Estimates only: a machine-learned model predicted what each named method would give, and no value below is a calculation or measurement. Some random noise has been added.

This section concerns Hf0.5Zr0.5O2 in hafnia's polar orthorhombic form, with Hf and Zr in alternate (001) planes with the Na_Zr substitutional defect sitting right next to the Hf vacancy, whose defect-pair binding energy (all species neutral, positive for attraction) in estimated HSE06 is about -0.1 eV.
In the estimated r2SCAN description of the LaSe/Si(111) heterointerface hosting interstitial Hf (remark: an idealized interface), the interface segregation energy (referenced to the dopant inside the semiconductor, negative if the best interface site attracts it) is -1.39 eV.
The estimated HSE06 value of the pair binding strength (energy by which the neutral pair lies below its separate neutral constituents) for the Ru_Si substitutional defect as a nearest neighbour of Ru on the Si sublattice in SiGe, ordered as zinc blende (the real alloy is random) is about 0.14 eV.
Using estimated HSE06, we find that the association energy (energy released on pairing, with all species neutral) for the 1NN complex of Cu on the Ge sublattice with one Cr atom in place of a host Ge atom in SiGe, ordered as zinc blende (the real alloy is random) is 0.5 eV.
Property: binding energy (drop in energy from two distant neutral defects to one neutral pair); system: SiGe with an interstitial Na atom sitting right next to substitutional In on the Si site; estimated HSE06 value: about 1.6 eV.
At the estimated r2SCAN+rVV10 level, the work of separation (relaxed separated slabs minus the joined interface, per unit area, with the impurity on its preferred side) for Y(0001) in contact with MoB(112) (α-MoB structure) across an interface containing 0.80 ML of Al (remark: this method has passed no lab check, and failed one on pairs that react) is 3.62 J/m².
